# ML estimates for possibly hypothetical materials (not calculations)

With ML-r2SCAN meta-GGA, we obtain for Ag24S8ClF7 (P1) a heat of formation of -0.50 eV atom⁻¹. With ML-r2SCAN meta-GGA, we obtain for YGaCSO4 (P63mc) (remark: without LO-TO splitting) a highest phonon wavenumber at q = 0 (without LO–TO splitting) of 1675 cm-1. With ML-HSE06 hybrid DFT, we obtain for a Se-on-Cd antisite defect (SeCd) in GaCd3LiSe5 (P-1, triclinic) (remark: further charges may be stable) a charge-state transition level (+1/0) referenced to the VBM of 0.56 eV. Calculations on MgLa2Si2 (P4/mbm, tetragonal) with ML-r2SCAN meta-GGA yield an unscreened plasma frequency of 2.31 eV. Calculations on Fm-3m NaCl(100) on P-62m CaAgAs(10-10) with ML-r2SCAN+rVV10 (remark: this method failed a lab check) yield a work of separation of 0.57 J/m^2. Calculations on the Ni(H) alloy at 900 K with ML-r2SCAN meta-GGA yield a Gibbs free energy of grain boundary segregation of -0.26 eV. With ML-r2SCAN meta-GGA, we obtain for Si and Cu on each other's sites in Cu7Si (Fm-3m) (charge: 0) a site-exchange energy for two neighboring atoms of 0.31 eV. Calculations on AgNiSb (P4/nmm, tetragonal) with ML-r2SCAN meta-GGA yield an unscreened plasma frequency of 5.47 eV. With ML-r2SCAN+rVV10, we obtain for a Nb3Sn(110)/CuGaSe2(110) junction (remark: this method failed a lab check) a work of separation of 3.14 J/m^2. Calculations on Cs10Si4Te3 (P1, triclinic) with ML-r2SCAN meta-GGA yield a high-frequency dielectric constant ε∞ of 4.34. Calculations on the (101) RhSbTe surface (P43212, tetragonal) (from the bulk band edges) with ML-r2SCAN meta-GGA yield an ionization potential (IP) of 4.98 eV. With ML-r2SCAN meta-GGA, we obtain for the (110) surface plane of Cs2AgInCl6 (caesium silver indium chloride) (Fm-3m, cubic) an ionization potential (IP) of 6.63 eV.